Task: estimate the ML-r2SCAN meta-GGA result for a-WLaON (20.8 at.% W, 9.4 at.% La, 56.6 at.% O and 13.3 at.% N) (remark: a learned potential made the glass).
Answer: static dielectric constant 16

Task: estimate the ML-r2SCAN meta-GGA result for a-As-S (26 at.% S, balance As) (remark: a learned potential made the glass).
Answer: static dielectric constant 13

Task: estimate the ML-r2SCAN meta-GGA result for a-IGZO (In:Ga:Zn = 75:16:9) (remark: a learned potential made the glass).
Answer: static dielectric constant 15

Task: estimate the ML-r2SCAN meta-GGA result for amorphous tantalum titanium bismuth oxide (Ti/(Ta+Ti+Bi) = 0.19, Bi/(Ta+Ti+Bi) = 0.18) (remark: a learned potential made the glass).
Answer: static dielectric constant 23

Task: estimate the ML-r2SCAN meta-GGA result for a-HfAlSiZrON (19.4 at.% Hf, 7.7 at.% Al, 5.1 at.% Si, 4.4 at.% Zr, 51.3 at.% O and 12 at.% N) (remark: a learned potential made the glass).
Answer: static dielectric constant 17

Task: estimate the ML-r2SCAN meta-GGA result for amorphous Hf$_{27.5}$Mg$_{6.3}$Ta$_{1.4}$O$_{64.8}$ (remark: a learned potential made the glass).
Answer: static dielectric constant 18

Q: What does ML-r2SCAN meta-GGA give for amorphous Ta41Sr34Y15Al10 oxide (remark: a learned potential made the glass)?
A: The static dielectric constant is 15.

Q: What does ML-r2SCAN meta-GGA give for amorphous magnesium silicon lanthanum oxide (Si/(Mg+Si+La) = 0.38, La/(Mg+Si+La) = 0.09) (remark: a learned potential made the glass)?
A: The static dielectric constant is 9.

Task: estimate the ML-r2SCAN meta-GGA result for amorphous Al11Se89 (remark: a learned potential made the glass).
Answer: static dielectric constant 9

Q: What does ML-r2SCAN meta-GGA give for a-SiAlON (24.8 at.% Si, 12.8 at.% Al, 49.3 at.% O and 13.1 at.% N) (remark: a learned potential made the glass)?
A: The static dielectric constant is 6.1.

Task: estimate the ML-r2SCAN meta-GGA result for a-Ge-S-Si (31 at.% S and 29 at.% Si, balance Ge) (remark: a learned potential made the glass).
Answer: static dielectric constant 14

Q: What does ML-r2SCAN meta-GGA give for amorphous tantalum hafnium aluminum oxide (Ta0.86Hf0.12Al0.02O2.42) (remark: a learned potential made the glass)?
A: The static dielectric constant is 18.

Q: What does ML-r2SCAN meta-GGA give for amorphous titanium gallium oxide (Ti0.82Ga0.18O1.91) (remark: a learned potential made the glass)?
A: The static dielectric constant is 27.

Task: estimate the ML-r2SCAN meta-GGA result for amorphous Hf33Zr24Al23Co20 oxide (remark: a learned potential made the glass).
Answer: static dielectric constant 17

Task: estimate the ML-r2SCAN meta-GGA result for a-Te-Mg-Se (33 at.% Mg and 25 at.% Se, balance Te) (remark: a learned potential made the glass).
Answer: static dielectric constant 16

Task: estimate the ML-r2SCAN meta-GGA result for amorphous aluminum zirconium hafnium oxide (Zr/(Al+Zr+Hf) = 0.25, Hf/(Al+Zr+Hf) = 0.1) (remark: a learned potential made the glass).
Answer: static dielectric constant 13

Task: estimate the ML-r2SCAN meta-GGA result for amorphous As7Se88S5 (remark: a learned potential made the glass).
Answer: static dielectric constant 8

Task: estimate the ML-r2SCAN meta-GGA result for amorphous aluminum zirconium titanium oxide (Zr/(Al+Zr+Ti) = 0.32, Ti/(Al+Zr+Ti) = 0.05) (remark: a learned potential made the glass).
Answer: static dielectric constant 14

Task: estimate the ML-r2SCAN meta-GGA result for Sn-Ga-Ge-As metallic glass (15 at.% Ga, 10 at.% Ge and 6 at.% As, balance Sn) (remark: a learned potential made the glass).
Answer: static dielectric constant 26

Task: estimate the ML-r2SCAN meta-GGA result for amorphous lanthanum zirconium oxide (Zr/(La+Zr) = 0.33) (remark: a learned potential made the glass).
Answer: static dielectric constant 26

Task: estimate the ML-r2SCAN meta-GGA result for a-B0.651N0.349:H (17 at.% H, mass density 2.329 g cm⁻³) (remark: a learned potential made the glass).
Answer: static dielectric constant 8

Task: estimate the ML-r2SCAN meta-GGA result for amorphous titanium aluminum zinc oxide (Al/(Ti+Al+Zn) = 0.27, Zn/(Ti+Al+Zn) = 0.07) (remark: a learned potential made the glass).
Answer: static dielectric constant 22

Q: What does ML-r2SCAN meta-GGA give for amorphous silicon gallium germanium oxide (Si0.78Ga0.17Ge0.05O1.915) (remark: a learned potential made the glass)?
A: The static dielectric constant is 4.5.

Task: estimate the ML-r2SCAN meta-GGA result for a-SiAlON (33.1 at.% Si, 5.4 at.% Al, 35.6 at.% O and 25.8 at.% N) (remark: a learned potential made the glass).
Answer: static dielectric constant 6.3